Machine-learning estimates for materials that may not exist.

ML-r2SCAN and PBEsol+U predicts that Cu2Ag2SnSb2Se6 [P21/c, #14] has a static ε_r of 27.5.

ML-r2SCAN+rVV10 with HSE06 band edges gives Ni incorporated on the In sublattice (Ni_In) in InSbS3 [Pnma, #62] (remark: further charges may be stable) a (1+/0) level relative to the valence band maximum of 0.61 eV.

ML-r²SCAN predicts that the (211) surface of YAuTe2 [Amm2, #38] has an E_surf of 0.45 J m-2.

ML-r2SCAN+rVV10 gives the interface between Cu3Au(111) and NbO(110) (remark: this method failed a lab check) an ideal work of separation (W_sep) of 2.61 J m-2.

ML-r2SCAN+rVV10, quasi-harmonic to first order predicts that Na5La3Bi2O10 [P-3, #147] has a r²SCAN orientation-averaged coefficient of linear thermal expansion at room temperature of 10.2 ×10⁻⁶ K⁻¹.

ML-r²SCAN predicts that crystalline Be on amorphous ZrO2 (remark: a learned potential made the glass) has an unrelaxed W_sep of 2.25 J m-2.

ML-DD-RSH-CAM gives vanadium incorporated on the Ca sublattice in C2A [Ima2, #46] (remark: further charges may be stable) a (1+/0) level relative to the valence band maximum of 3.96 eV.

ML-HSE06 predicts that the (01-1) surface of zinc hexafluorostannate [P-1, #2] (from the bulk band edges) has an ionisation energy of 11.69 eV.